{"formula": "Sb(0001) on AlPO4(10−12) (berlinite structure)", "xc": "ML-r2SCAN+rVV10", "remark": "this method failed a lab check", "separation work [J/m^2]": 0.2}
{"formula": "AgMg(110) on Li2O(111) (antifluorite structure)", "xc": "ML-r2SCAN+rVV10", "remark": "this method failed a lab check", "separation work [J/m^2]": 0.4}
{"formula": "Rh(111) on MoSi-ended Mo3Si(001) (A15 structure)", "xc": "ML-r2SCAN+rVV10", "remark": "this method failed a lab check", "separation work [J/m^2]": 4.8}
{"formula": "Al(001) on KCl(110) (rock salt structure)", "xc": "ML-r2SCAN+rVV10", "remark": "this method failed a lab check", "separation work [J/m^2]": 0.3}
{"formula": "fluorite-structured ThO₂(110) with an Y(0001) overlayer", "xc": "ML-r2SCAN+rVV10", "remark": "this method failed a lab check", "separation work [J/m^2]": 1.6}
{"formula": "caesium chloride-structured RuSi(110) with an Al₃Sc(111) overlayer", "xc": "ML-r2SCAN+rVV10", "remark": "this method failed a lab check", "separation work [J/m^2]": 2.9}
{"formula": "C(111) (diamond type) with a V(110) overlayer", "xc": "ML-r2SCAN+rVV10", "remark": "this method failed a lab check", "separation work [J/m^2]": 3.4}
{"formula": "rhombohedral perovskite-structured LaAlO₃(112̄0) with a Sn(100) overlayer", "xc": "ML-r2SCAN+rVV10", "remark": "this method failed a lab check", "separation work [J/m^2]": 0.7}